Machine-learning estimates, not calculations

{"compound": "monoclinic HfO2", "system": "Lu_Hf-Mg_Hf complex", "method": "ML-HSE06", "remark": "shallow levels aren't counted", "+2/+1 ionization level above the VBM [eV]": 0.17}
{"compound": "α-quartz SiO2", "system": "N_i-O_i complex", "method": "ML-predicted HSE06", "binding energy of the complex formed via N_i(-1) + O_i(-2) → N_i–O_i(-3) [eV]": -1.15}
{"compound": "Si", "system": "interstitial Mg with charge 0, diamond-cubic", "method": "ML-r2SCAN", "long-range migration barrier [eV]": 1.23}
{"compound": "GaAs", "space_group": "F-43m", "system": "C_As + V_As complex in the 0 charge state, zinc-blende", "method": "ML-predicted HSE06", "rate-limiting migration barrier [eV]": 2.63}
{"compound": "Nb", "space_group": "Im-3m", "system": "Nb-site Ba with an adjacent Nb vacancy, bcc", "method": "estimated r2SCAN", "migration energy [eV]": 1.55}
{"compound": "wurtzite ZnO", "system": "S_O-Sn_Zn complex", "method": "estimated HSE06", "remark": "shallow levels aren't counted", "location of ε(+2/+1) above the valence band edge [eV]": 2.37}
{"compound": "w-AlN", "system": "Sr on Al's site next to a vacancy of Al", "method": "estimated HSE06", "remark": "shallow levels aren't counted", "E_C − ε(-2/-3) [eV]": 2.7}
{"compound": "SnO", "space_group": "P4/nmm", "system": "Co migration by the interstitial mechanism, tetragonal, charge +1", "method": "estimated HSE06", "migration enthalpy [eV]": 0.75}